A fitted model's guesses for possibly hypothetical materials (not simulated directly):

According to ML-r2SCAN+rVV10, CuGe3Te4 [Pm] has a ħω_p (max) of 3.97 eV. At the ML-DFT-r2SCAN level, Nb6Sn2Y2Zr3 [P-62m, hexagonal] shows a ħω_p (max) of 2.97 eV. According to ML-DFT-r2SCAN, Cu4In6La18Zn [R-3m, rhombohedral] has a ħω_p (max) of 1.74 eV. At the ML-DFT-r2SCAN level, AuMgNi5 [P4/mmm, tetragonal] shows a ħω_p (max) of 4.98 eV. According to ML-r2SCAN+rVV10, BiGeN14P7Si14Sr15 [Fmmm, orthorhombic] has a ħω_p (max) of 2.77 eV. According to ML-DFT-r2SCAN, Al12Pt10Rh2Ti13 [Amm2, orthorhombic] has a ħω_p (max) of 2.86 eV. At the ML-DFT-r2SCAN level, ordered Mg1.5Zn0.5Rh [P4/mmm, tetragonal] shows a ħω_p (max) of 5.87 eV. According to ML-DFT-r2SCAN, Ca3CuSc5Se10Y3 [Cmmm, orthorhombic] has a ħω_p (max) of 3.42 eV. At the ML-DFT-r2SCAN level, Y6Pt2AsTe3 [C2/m] shows a ħω_p (max) of 2.39 eV. At the ML-DFT-r2SCAN level, Nb29P8Sn6Ti5 [Pmmm, orthorhombic] shows a ħω_p (max) of 2.54 eV. At the ML-DFT-r2SCAN level, MnNb2Sn3 [P6_3/mmc, hexagonal] shows a ħω_p (max) of 2.75 eV. According to ML-DFT-r2SCAN, Cs2Bi3 [R-3m] has a ħω_p (max) of 3.49 eV. According to ML-DFT-r2SCAN, GeLa5Ni4 [P4/mmm, tetragonal] has a ħω_p (max) of 4.07 eV. At the ML-r2SCAN+rVV10 level, Er6LiTe2 [P-62m, hexagonal] shows a ħω_p (max) of 2.95 eV. At the ML-DFT-r2SCAN level, LaNiRhZn [R3m, rhombohedral] shows a ħω_p (max) of 4.50 eV. At the ML-r2SCAN+rVV10 level, HfTa2Te2 [I4mm, tetragonal] shows a ħω_p (max) of 3.81 eV. At the ML-DFT-r2SCAN level, Cu2Ti3W [P4/mmm, tetragonal] shows a ħω_p (max) of 4.16 eV. At the ML-DFT-r2SCAN level, GaRh2Y [R-3m, rhombohedral] shows a ħω_p (max) of 3.94 eV. According to ML-DFT-r2SCAN, HfMnNb4 [C2/m, monoclinic] has a ħω_p (max) of 4.87 eV. At the ML-DFT-r2SCAN level, IrSnTi [P4/nmm, tetragonal] shows a ħω_p (max) of 3.72 eV. According to ML-DFT-r2SCAN, CaPtGaMg2 [I4mm] has a ħω_p (max) of 6.11 eV. At the ML-DFT-r2SCAN level, InRhV [P-62m, hexagonal] shows a ħω_p (max) of 2.10 eV. According to ML-DFT-r2SCAN, Ga2IrSc5 [I4/mcm, tetragonal] has a ħω_p (max) of 1.99 eV. At the ML-DFT-r2SCAN level, CaLaAg5As5 [R3] shows a ħω_p (max) of 3.26 eV. According to ML-DFT-r2SCAN, Ca4In16Ni3 [P4/mmm, tetragonal] has a ħω_p (max) of 4.09 eV. According to ML-DFT-r2SCAN, Ge2La2Sn3 [C2/m, monoclinic] has a ħω_p (max) of 4.22 eV. According to ML-DFT-r2SCAN, AlHfIn [Imma, orthorhombic] has a ħω_p (max) of 2.44 eV. At the ML-DFT-r2SCAN level, B4Co3Fe [Pmc2_1, orthorhombic] shows a ħω_p (max) of 2.44 eV. According to ML-DFT-r2SCAN, La2YAl2SnPt12 [P2221] has a ħω_p (max) of 3.39 eV. According to ML-DFT-r2SCAN, Cu3SbSn2 [P4mm, tetragonal] has a ħω_p (max) of 7.57 eV. According to ML-DFT-r2SCAN, B3Ni5 [Cmmm] has a ħω_p (max) of 4.34 eV. According to ML-DFT-r2SCAN, BaCuGe2Pt [P4/nmm, tetragonal] has a ħω_p (max) of 5.19 eV.